Estimates, from a fitted model

# ML-estimated highest zone-center phonon frequency [cm^-1]; ML-estimated Debye temperature [K]
K₂Eu₂Ti₃O₁₀ 780 476
Sr6HfO8 550 409
Zn₃Si₂Te₆ 440 185
Eu₂Te₃ (P3̄m1, No. 164) 140 163
P63/mmc LaHO2 2600 335
Sr₀.₁Sn₀.₉S₀.₉₂ 270 232
BaCaBrN (R3m, No. 160) 420 256
NaHo2O5 750 393
Nb0.97Re0.03Sb 240 330
Co₂TaO₄ 790 414
Tb₂HgH₆O₇ 3100 316
Hf₀.₉₃Zr₀.₀₇SiO₄ 1000 621
LaAgSn2 160 232
Ba₂CuMoO₆ 800 360
MoNi₂(PO₄)₂ 1100 464
Ca5Hf2Tl2Pt2O16 720 395
KFe₂W₂O₁₀H₃ 2000 316
Ta0.04V2.96O5 700 608
Y₀.₀₆Sc₀.₉₄N 510 815
Ba0.94Cd0.06Te 110 167
SrTe₂H₂S₈ 1200 205
HoHf₀.₇Zr₀.₃Sb 190 222
PdScO₂ 700 429
Pb0.996S0.3864O0.5796I0.038 430 156
NdDyB₂O₆ 1300 478
MgHBrO 2500 329
Cs₂AlC₅N₆O 2500 210
Bi₂HgSe₄ 180 149
Ca2ScInO6 690 524
Zr₃N₂ 530 466
Sc2MnCoO6 650 553
SrCoS2 360 291